Predictions of a model fitted to DFT.

Crystal; Space group; Method; Remark; Result
Mg14Si15As7P22; C2, No. 5; ML-r²SCAN+rVV10; -; bulk modulus 76 GPa
intermetallic WRh2 (100); Immm, No. 71; ML-DFT-r2SCAN; -; work function 4.64 eV
P4mm BaTiO3(100) on Pnma SrGd2O4(001); -; ML-r²SCAN+rVV10 with HSE06 band edges; 4f levels left out; valence offset (film less substrate) -0.06 eV
titanium rhodium arsenide (TiRhAs); F-43m, No. 216; ML-DFT-r2SCAN; -; mean electron effective mass 0.98 m_e
AlGaCo7Ge2; Cmme; ML-DFT-r2SCAN; -; phonon-limited resistivity at 300 K 19.8 μΩ cm
amorphous Se86Al10Y4 oxide; -; ML-DFT-r2SCAN; a learned potential made the glass; formation energy -1.67 eV/atom
In0.1875Al0.125Ga0.6875As/In0.125Al0.875As on Ge(110); -; ML-HSE06 + spin-orbit coupling; this method failed a lab check; hole barrier from the first layer into the second 0.45 eV
lithium copper gallium oxide (LiCuGaO3); P2_1/c, No. 14; ML-PBE0; -; formation energy -1.61 eV/atom
P2COs; P-42_1m, No. 113; ML-DFT-HSE06; -; predicted band gap 0.70 eV
intermetallic LaTh2Tl2; P4_2/mnm, No. 136; ML-DFT-r2SCAN; -; predicted band gap 0.00 eV
Ba4Ca4Sb4SeS; P1; ML-r²SCAN+rVV10; without LO-TO splitting; highest zone-center phonon frequency 262 cm-1
TaOI3; P42/mnm; ML-r²SCAN+rVV10; -; bulk modulus 24.9 GPa